Calculated results with some random noise added

approximate HSE06 predicts that a Be_C-C_i pair in diamond (C) has a binding energy E_b ((Be_C-C_i)²⁻ from Be_C²⁻ + C_i⁰, energy released on pairing) of 0.44 eV.

approximate HSE06 gives a Ti_Si-H_i pair in beta-Si3N4 [P63/m] (remark: some electrons of Ti_Si–H_i(-3) may be the host's own) a trap level E_t − E_v (3-/2-) of 5.42 eV.

approximate HSE06 predicts that Ge on Si's site next to interstitial H in diamond cubic Si [Fd-3m] has a binding energy E_b (Fermi energy at mid-gap, energy released on pairing) of 0.3 eV.

approximate HSE06 predicts that a Sr_Hf-Y_Hf pair in orthorhombic Hf1 O2 [Pca21] (remark: the host may rearrange around Sr_Hf–Y_Hf(+2); the host may rearrange around Sr_Hf–Y_Hf(+1)) has a trap depth E_c − E_t (+/2+) of 5.55 eV.

approximate HSE06 gives B on Si's site next to Ga on Si's site in 4H-SiC [P63mc] a binding energy E_b ((B_Si-Ga_Si)⁰ from B_Si⁰ + Ga_Si⁰, energy released on pairing) of 0.55 eV.

approximate HSE06 predicts that S on O's site next to interstitial O in α-quartz SiO2 [P3221] has a binding energy E_b (neutral defects, energy released on pairing) of 3.14 eV.

approximate HSE06 gives a Be_Al-Ga_Al pair in wurtzite AlN a binding energy E_b (neutral defects, energy released on pairing) of -0.01 eV.

approximate HSE06 predicts that P_Si in zircon (ZrSiO4) (remark: some electrons of P_Si(-3) may be the host's own) has a trap level E_t − E_v (3-/-) of 6.61 eV.